- amorphous As12Ge12Si9Se67: an ML model of a learned potential mass density ρ_m 3.74 g/cm³
- amorphous Te87Ta13 oxide: an ML model of a learned potential mass density ρ_m 4.97 g/cm³
- amorphous Si64Mg36 oxynitride with 37% N: an ML model of a learned potential mass density ρ_m 2.74 g/cm³
- amorphous Ga12S75Te13: an ML model of a learned potential mass density ρ_m 3.01 g/cm³